However they are worded, all statements below give machine-learned estimates of the named method's results, not calculations or measurements. Some random noise has been added.

Our ML-estimated r²SCAN estimate of the separation energy per unit area (after relaxation, impurity kept on the side that minimizes the energy) for calcium (001) on WC-terminated ditungsten carbide (110) with 1.2e15 atoms/cm² of N trapped beneath the film (remark: not checked against measurements) is 2.4 J m-2.
For the lead (001)/dititanium nitride (111) interface after the addition of 1.0e15 atoms/cm² of O (remark: not checked against measurements), we find the ML-estimated r²SCAN work of adhesion (energy per area to part the interface into relaxed surfaces, leaving the impurity where the energy is lower) to be about 0.4 J m-2.
The entry for tin (100) deposited over 2.8e14 atoms/cm² of N on palladium silicide (11-21) (remark: this method has passed no lab check, and failed one on pairs that react) records the ML-estimated r2SCAN+rVV10 interfacial work of separation (both surfaces relaxed, impurity retained by the one that binds it more strongly) as about 2.2 J m-2.
Result for the rhenium (0001)-on-aluminum nitride (11-20) interface carrying S at 0.23 monolayer coverage (remark: this method failed its lab check), ML-estimated r2SCAN+rVV10 level, relaxed adhesion energy (work per area to split the interface, minimized over which surface keeps the impurity): 0.7 J m-2.
Note that the ML-estimated r2SCAN+rVV10 work of separation for the rhodium (111)/corundum-structured alumina (0001) junction incorporating an amount of S equivalent to 0.77 ML (remark: this method failed a lab check: a work of adhesion's change between two substrates) is 0.6 J m-2.
If you need the work of adhesion (energy per area to part the interface into relaxed surfaces, leaving the impurity where the energy is lower) for the titanium (0001)/scandium nitride (001) boundary decorated with 4.0e14 B atoms per square centimetre (remark: not checked against measurements), ML-estimated r²SCAN gives 2.6 J m-2.
